Machine-learning estimates, not calculations

* Ir(111) [Fm3̄m]/PdF₄(100) [Fdd2] interface: surrogate r2SCAN+rVV10 (remark: this method failed a lab check: work of separation) work per unit area to separate the interface into two free surfaces 3.22 J m-2
* Sr(001)/K-terminated KMgF₃(001) stack: surrogate r2SCAN+rVV10 (remark: this method failed a lab check: a work of adhesion's change between two substrates) reversible work per unit area to separate the interface into two free surfaces 0.2 J m-2
* NbP(101) [I4₁md]/TaRu(101) [P4/mmm] interface: surrogate r2SCAN+rVV10 work per unit area to separate the interface into two free surfaces 4.02 J m-2
* TiN(001)/MgWO₄(010) stack: surrogate r2SCAN+rVV10 (remark: this method failed a lab check: a work of adhesion's change between two substrates) reversible work per unit area to separate the interface into two free surfaces 0.75 J m-2
* Pd(111)/NaF(001) stack: surrogate r2SCAN+rVV10 (remark: this method failed a lab check: a work of adhesion's change between two substrates) reversible work per unit area to separate the interface into two free surfaces 0.47 J m-2
* P4/nmm HfSiS(001) on Fm-3m Co2FeGa(111): surrogate r2SCAN+rVV10 work per unit area to separate the interface into two free surfaces 1.93 J m-2
* La₂O₂S(0001) [P3̄m1]/Li₃N(101̄0) [P6/mmm] interface: surrogate r2SCAN+rVV10 work per unit area to separate the interface into two free surfaces 0.98 J m-2
* Ti₄O₅(101) [I4/m]/ZrTe(112̄0) [P6̄m2] interface: surrogate r2SCAN+rVV10 work per unit area to separate the interface into two free surfaces 2.21 J m-2
* Cu(111) [Fm3̄m]/GeTe(112̄0) [R3m] interface: surrogate r2SCAN+rVV10 (remark: this method failed a lab check: work of separation) work per unit area to separate the interface into two free surfaces 1.56 J m-2
* Pt₂Te₃(0001) [R3̄m]/Hf₂N₂S(011̄1) [P3̄m1] interface: surrogate r2SCAN+rVV10 (remark: this method failed a lab check: work of separation) work per unit area to separate the interface into two free surfaces 0.35 J m-2
* MgO(100) [Fm3̄m]/Ba₃P₄(010) [Fdd2] interface: surrogate r2SCAN+rVV10 work per unit area to separate the interface into two free surfaces 0.43 J m-2
* Ba₂BiSbO₆(112̄0) [R3̄]/CsF(100) [Fm3̄m] interface: surrogate r2SCAN+rVV10 work per unit area to separate the interface into two free surfaces 0.39 J m-2
* LuMg(110) [Pm3̄m]/RbLuO₂(0001) [R3̄m] interface: surrogate r2SCAN+rVV10 (remark: this method failed a lab check: work of separation) work per unit area to separate the interface into two free surfaces 0.28 J m-2
* NbN(100) [Fm3̄m]/KO(010) [Cmce] interface: surrogate r2SCAN+rVV10 (remark: this method failed a lab check: work of separation) work per unit area to separate the interface into two free surfaces 0.43 J m-2
* Au(001)/B-terminated MgB₂(101̄4) stack: surrogate r2SCAN+rVV10 (remark: this method has passed no lab check, and failed one on pairs that react) reversible work per unit area to separate the interface into two free surfaces 2.45 J m-2
* PbS(110) [Fm3̄m]/SrF₂(110) [Fm3̄m] interface: surrogate r2SCAN+rVV10 work per unit area to separate the interface into two free surfaces 0.64 J m-2